Predictions of a model fitted to DFT.

formula & symmetry & functional & remark & highest Γ-point phonon frequency [cm⁻¹] \\
\hline
BiOSeSmTe & Cmc2$_1$ & ML-r²SCAN+rVV10 & without LO-TO splitting & 439 \\